These calculated values have been blurred a little, so none is exact.

According to approximate HSE06 hybrid DFT, the segregation energy from bulk GaAs for interstitial Cu at the In0.5Ga0.5P/GaAs(001) interface (1.56·10¹⁴ at./cm²) equals -0.1 eV.
The entry for a Σ5(210) grain boundary in Cu with B in hole 1 and H in hole 3 records the approximate r2SCAN meta-GGA grain boundary segregation energy per defect as -0.83 eV.
Applied to 1L-PtSTe/1L-MoTe2 (remark: this method failed a lab check: barrier for holes), approximate r²SCAN+rVV10 with HSE06 band edges gives the valence band offset of MoTe2 with respect to PtSTe as about 0.3 eV.
The short answer is that the approximate r2SCAN meta-GGA solute-vacancy binding energy (positive = attractive) for Cu migration by the vacancy mechanism in Ti (P63/mmc, hcp, on Ti's site, paired with a vacancy of Ti) is about 0.02 eV.
Approximate r²SCAN+rVV10 with HSE06 band edges puts the conduction band offset of HfSSe with respect to MoSeTe for 1L-HfSSe/1L-MoSeTe (remark: unreliable, as it has next to no gap) at -1.6 eV.
Here the n-SBH change for wide sample 9 of an amorphous Ti0.50(Si,Ge)0.50 contact on Si0.5Ge0.5 with B-for-Ge substitution at site 5 (plane 1, 4 Ti and 2 Ge in the first coordination shell) is given by approximate HSE06 + spin-orbit coupling as about 0.0 eV.
In the case of the K2PtCl6(110) [Fm-3m]/ZnSe(110) [F-43m] interface, the conduction band offset of K2PtCl6 with respect to ZnSe from approximate r²SCAN+rVV10 with HSE06 band edges is -1.93 eV.
In approximate HSE06 hybrid DFT, the segregation energy from bulk Si associated with Sn substituting for Ge or Si at the Ge/Si(110) heterointerface (1.59·10¹⁴ at./cm²) is about 0.0 eV.
